At the ML-r2SCAN+D3 level, amorphous Ge42Si6Se52 (remark: a learned potential made the glass) shows a formation energy of -0.16 eV/atom.

According to ML-r2SCAN+D3, amorphous Ga7Si25As8Te60 (remark: a learned potential made the glass) has a formation energy of -0.02 eV/atom.

According to ML-r2SCAN+D3, amorphous Ge35P29Te36 (remark: a learned potential made the glass) has a formation energy of 0.07 eV/atom.

According to ML-r2SCAN, amorphous Si64La28Al8 oxynitride with 40% N (remark: a learned potential made the glass) has a formation energy of -2.39 eV/atom.

At the ML-r2SCAN+D3 level, amorphous Si25As7Sb14Se54 (remark: a learned potential made the glass) shows a formation energy of -0.25 eV/atom.

According to ML-r2SCAN, amorphous 61.5SiO2·21.8La2O3·6.4Al2O3·10.3TiO2 (remark: a learned potential made the glass) has a formation energy of -3.27 eV/atom.

According to ML-r2SCAN+D3, amorphous Ga9Si6Te7S78 (remark: a learned potential made the glass) has a formation energy of -0.18 eV/atom.

At the ML-r2SCAN+D3 level, amorphous Ge34Si26S26Te14 (remark: a learned potential made the glass) shows a formation energy of -0.09 eV/atom.